Estimates, from a fitted model

# ML-estimated Debye temperature [K]; ML-estimated enthalpy of formation [eV atom⁻¹]; ML-estimated Knoop hardness [HV]; ML-estimated volume per atom [Å³]; ML-estimated bulk modulus B [gigapascals]
Cs-Sn compound Cs3Sn2: 109 -0.37 80 48.2 13
La-Be compound LaBe2: 332 -0.01 440 18.33 58
Ba-Y compound BaY: 149 -0.01 57 45.6 18
titanium palladium sulfide Ti4Pd2S: 305 -0.79 655 15.51 160
P2PdRh2: 340 -0.69 784 14.02 190
cesium dysprosium oxide Cs5Dy21O23: 299 -3.0 751 17.61 90
CaCo4As5: 358 -0.47 707 15.42 110
Ca2Mg6Ni4TeO15: 610 -2.4 900 10.42 150
TaSe1.9Te0.1 (#160): 197 -0.9 290 22.1 49
Na2As3: 233 -0.36 190 24.9 25
Gd-Sn-Cs compound GdSnCs2: 113 -0.37 90 44.7 15
Hf-Cr-Pt compound Hf6Cr2Pt: 227 -0.31 622 19.12 130
SrCr3AgSb7: 226 -0.27 360 24.0 70
Li-Cu-Mo compound Li2Cu3Mo: 306 0.07 300 13.63 90
ytterbium cobalt germanide Yb2Co2Ge: 230 -0.45 500 18.09 90
Ba2B5Ti3: 442 -0.52 1000 16.41 78
Mg-Sc-Sn compound MgSc6Sn6: 312 -0.71 330 23.0 72
Eu-Pd-Al compound EuPd2Al: 212 -0.8 320 19.60 80
Hf2WIr5B2: 337 -0.74 1300 13.68 300
praseodymium magnesium germanide PrMg4Ge: 326 -0.36 350 23.5 51
TaSiNi2: 287 -0.54 788 12.56 220
barium cobalt arsenide Ba2Co5As5: 295 -0.58 490 19.29 70
Nb3O: 397 -1.1 800 14.86 230
niobium iridium vanadium boride NbIr2V0.2B1.8: 340 -0.57 1500 11.73 300